Predictions of a model fitted to DFT for materials that may not exist

ML-r2SCAN run on La3Zn12Cu2Ag7Pd3 (space group R-3m) finished: E_f = -0.30 eV atom⁻¹